Output of a DFT surrogate for real and hypothetical materials

We ran ML-DFT-r2SCAN on Ca20Mg3Ti2Ga9Ru6 (#6) and found that its elastic constant (C33) is 68 GPa. We ran ML-r²SCAN+U on Co2CrTi3(PO4)6 (#146) and found that its elastic constant (C33) is 217 GPa. We ran ML-DFT-r2SCAN on Cu7GaGe2 (#139) and found that its elastic constant (C33) is 165 GPa. When Al2Se5 (#36) is calculated with ML-r²SCAN+rVV10, the elastic constant (C33) is 39 GPa. We ran ML-DFT-r2SCAN on TaNi6Sb (P4/mmm) and found that its elastic constant (C33) is 287 GPa. We ran ML-DFT-r2SCAN on LaNb2N3 (#71) and found that its elastic constant (C33) is 409 GPa. When Ca2BiTeO6 (#14) is calculated with ML-DFT-r2SCAN, the elastic constant (C33) is 198 GPa. When Nb2Co3Ni3 (#47) is calculated with ML-DFT-r2SCAN, the elastic constant (C33) is 335 GPa.